Machine-learning estimates, not calculations

surrogate HSE06 gives Al on N's site next to N on Al's site in wurtzite AlN in P63mc a binding energy for Al_N(-1) + N_Al(-2) → Al_N–N_Al(-3) of 5.74 eV. ML-estimated HSE06 gives the 1NN complex of an empty O lattice site with Ga at a site normally held by In in bixbyite In2O3 a complex binding energy, Ga_In(0) + v_O(+2) → Ga_In–v_O(+2) of 0.49 eV. estimated HSE06 gives F on O's site next to Li on Al's site in θ-Al2O3 in C2/m a complex binding energy, F_O(+1) + Li_Al(-1) → F_O–Li_Al(0) of 1.4 eV. ML-estimated HSE06 gives a nearest-neighbor pair of zirconium on the gallium site and iodine at a nitrogen site in wurtzite GaN in P63mc a complex binding energy for total charge +3 of -0.94 eV. ML-HSE06 predicts that Si at a site normally held by As and a single Hf atom replacing B on neighbouring sites in zinc-blende BAs has a complex binding energy for total charge 0 of 0.59 eV. ML-HSE06 predicts that the Fe_Al-Co_i complex in zinc-blende AlAs in F-43m has an association energy for Fe_Al(-1) + Co_i(+1) → Fe_Al–Co_i(0) of 0.72 eV. ML-estimated HSE06 predicts that Sr on Si's site next to vanadium (V, which isn't a vacancy) on Si's site in 4H-SiC in P63mc has a binding energy E$_{b}$ (positive = bound) for Sr$_{Si}^{2-}$ + vanadium$_{Si}^{-}$ ⇌ (Sr$_{Si}$-vanadium$_{Si}$)$^{3-}$ of -0.67 eV. surrogate HSE06 gives Cu on Si's site next to Ti on Si's site in orthorhombic Si2N2O a charge-neutral pair binding energy of 0.45 eV. ML-predicted HSE06 gives the Ba_Zr-Nb_Zr pair in monoclinic ZrO2 a fixed-charge binding energy (q = -1) of 0.64 eV. ML-estimated HSE06 predicts that O on Sb's site next to Sc on Ga's site in GaSb-I has a binding energy at E_F = the conduction band's bottom of 0.89 eV. ML-HSE06 predicts that Al at a site normally held by Si immediately neighbouring the K interstitial in HfSiO4 in I41/amd has a binding energy (positive if they attract) (Al_Si(-1) + K_i(-1) → Al_Si–K_i(-2)) of -0.12 eV. ML-HSE06 predicts that Si on the Se sublattice as a nearest neighbour of Mn at an interstitial site in 2H-WSe2 has a fixed-charge binding energy (q = -1) of 1.54 eV. ML-estimated HSE06 gives the Sc_Hf-Cr_i complex in HfZrO4 in Pc (an ordered alloy) a binding energy of the neutral pair of 3.51 eV. estimated HSE06 gives Sr on Si's site next to interstitial Li in c-Si a binding energy (positive if they attract) (Sr_Si(+1) + Li_i(+1) → Sr_Si–Li_i(+2)) of 0.29 eV. ML-estimated HSE06 gives a nearest-neighbor pair of an extra, interstitial Be atom and Zr on the Hf site in ferroelectric orthorhombic HfO2 an equilibrium binding energy at mid-gap of 0.03 eV. ML-estimated HSE06 predicts that Zn at a site normally held by Si paired with the V_Si defect at nearest-neighbour distance in α-quartz SiO2 has a fixed-charge binding energy for Zn_Si(0) + v_Si(0) → Zn_Si–v_Si(0) of 2.68 eV. surrogate DFT-HSE06 predicts that a vanadium interstitial complexed with an In atom occupying a Zn lattice site in wurtzite zinc monoxide has a binding energy (> 0 is attractive) for neutral pair from neutral constituents of -0.35 eV. ML-HSE06 gives Se on the O sublattice in the first coordination shell of Cl at an interstitial site in rock-salt MgO a stabilization energy of the pair in Se_O(+2) + Cl_i(+1) → Se_O–Cl_i(+3) of 0.01 eV. surrogate HSE06 predicts that C on O's site next to a vacancy of Ga in beta-Ga2O3 in C2/m has a pair binding energy (C_O(0) + v_Ga(-3) → C_O–v_Ga(-3)) of 0.29 eV. surrogate HSE06 gives Ge on La's site next to interstitial Cu in rhombohedral LaAlO3 a binding energy (positive if they attract) (Ge_La(-3) + Cu_i(+1) → Ge_La–Cu_i(-2)) of 1.98 eV. ML-predicted HSE06 predicts that interstitial Co next to interstitial H in alpha-Ge has a binding energy (positive if they attract) (between neutral defects) of 1.5 eV. surrogate HSE06 predicts that Ca on In's site next to Y on In's site in zinc-blende InP has a complex binding energy, Ca_In(-1) + Y_In(0) → Ca_In–Y_In(-1) of -0.04 eV. ML-estimated HSE06 gives substitutional Ta on the Ti sublattice next to a Fe_i interstitial in anatase (TiO2) a neutral binding energy of -0.18 eV. surrogate HSE06 hybrid DFT predicts that the complex formed by a vanadium interstitial defect and a Cu interstitial defect in 2H-tungsten disulphide has a binding energy (positive if they attract) (Cu_i(+1) + vanadium_i(+1) → Cu_i–vanadium_i(+2)) of 0.01 eV.